## triclinic Zr2Mn6Co9Cu3Ge5 in P1
ML-r2SCAN results
imaginary dielectric function ε2 (interband only) at 0.75 eV: 35.8